# ML estimates for materials that may not exist (not simulated directly)

[ML-r2SCAN with HSE06 band edges] Cd2Si2As3P (C2), Fe on Si's site (remark: further charges may be stable): transition level above valence band (+1/0) = 0.18 eV
[ML-DD-RSH-CAM] CdPdAs4O12 (P-31m), Cd on Pd's site (remark: further charges may be stable): transition level above valence band (+1/0) = 1.18 eV
[ML-HSE06] rhodium arsenide (RhAs2) (P21/c, #14), Se_{As} (remark: further charges may be stable): transition level above valence band (+1/0) = 0.57 eV
[ML-r2SCAN with HSE06 band edges] Pt2SnSe2O4 (C2/m, #12), N_{O} (remark: further charges may be stable): transition level above valence band (+1/0) = 0.01 eV